Pt2MoTiO6 [I4mm, No. 107], (001) facet, from the bulk band edges; ML-r²SCAN; ionization potential (IP) 5.5 eV
GdTiTaO6 [P2_1/c, No. 14]; ML-HSE; heat of formation -3.3 eV per atom